Surrogate-model predictions

According to ML-r2SCAN+rVV10, hexagonal MoTe2(0001) with a zircon-type CaCrO4(110) overlayer has a work per unit area to separate the interface into two free surfaces of 0.3 J/m2.

At the ML-r2SCAN+rVV10 level, hexagonal Dy(10-11) with a cubic V3Sb(110) overlayer shows a work per unit area to separate the interface into two free surfaces of 3.35 J/m2.

At the ML-r2SCAN+rVV10 level, cubic CeO2(111) with a hexagonal V2AlC(0001) overlayer (remark: this method failed a lab check: work of separation) shows a work per unit area to separate the interface into two free surfaces of 3.36 J/m2.

At the ML-r2SCAN+rVV10 level, hexagonal MnAs(10-10) with a B2 HoMg(100) overlayer shows a work per unit area to separate the interface into two free surfaces of 2.67 J/m2.